{"formula": "Cs2Na3Br5", "sg": "C2/m", "xc": "ML-r2SCAN+rVV10", "electron effective mass [electron masses]": 0.36}
{"formula": "F₉Ga₂In", "sg": "P321", "xc": "ML-r²SCAN", "electron effective mass [electron masses]": 0.53}
{"formula": "Na₂O₈P₂U", "sg": "C2/m", "xc": "ML-r2SCAN+U", "electron effective mass [electron masses]": 16.3}
{"formula": "Ag3Y9O3(BO3)8", "sg": "P-62m", "xc": "ML-r²SCAN", "electron effective mass [electron masses]": 0.76}
{"formula": "Er2CuSn4O12", "sg": "P1", "xc": "ML-r²SCAN", "electron effective mass [electron masses]": 6.6}
{"formula": "Mg₂MnO₄", "sg": "P4/mmm", "xc": "ML-r2SCAN+U", "electron effective mass [electron masses]": 0.96}
{"formula": "Ge₁₃H₂₆C₂SO₃", "sg": "P1̄", "xc": "ML-r2SCAN+rVV10", "electron effective mass [electron masses]": 1.89}
{"formula": "Cs₂Ga₂O₉Sb₂Si", "sg": "P2₁/m", "xc": "ML-r²SCAN", "electron effective mass [electron masses]": 1.08}
{"formula": "MgBe3Te4", "sg": "P63mc", "xc": "ML-r2SCAN+rVV10", "electron effective mass [electron masses]": 0.46}
{"formula": "Cu2InAlSe4", "sg": "I-42m", "xc": "ML-r²SCAN", "electron effective mass [electron masses]": 0.106}
{"formula": "AgCl₆CrK₂", "sg": "Fm3̄m", "xc": "ML-r2SCAN+U+rVV10", "electron effective mass [electron masses]": 0.90}
{"formula": "O₄₈Pb₁₅ReZr₁₆", "sg": "Cm", "xc": "ML-r²SCAN", "electron effective mass [electron masses]": 2.25}
{"formula": "La₃O₃₀S₅Sr₁₀Y₂", "sg": "P1", "xc": "ML-r2SCAN+U", "electron effective mass [electron masses]": 10.3}
{"formula": "LaSb₃Te₆", "sg": "R3̄m", "xc": "ML-r2SCAN+rVV10", "electron effective mass [electron masses]": 0.29}
{"formula": "FNO", "sg": "P2₁2₁2₁", "xc": "ML-r²SCAN", "electron effective mass [electron masses]": 6.8}
{"formula": "Y2Bi6Se3S9", "sg": "P21/m", "xc": "ML-r2SCAN+rVV10", "electron effective mass [electron masses]": 0.38}